Machine-learning estimates, not calculations

When C on Zr's site next to N on O's site in baddeleyite (ZrO2) is calculated with estimated HSE06, the binding energy at E_F = the conduction band's bottom is -0.42 eV. When interstitial Sn carrying total charge +2 in TiO2 (anatase) is calculated with ML-estimated HSE06, the kinetic barrier to long-range diffusion is 1.24 eV.